# Learned estimates of DFT results for real and hypothetical materials (not calculations)

ML-r2SCAN run on NaCuCe2O2Se2 in P-4m2, tetragonal finished: hole density-of-states effective mass = 19.6 m_0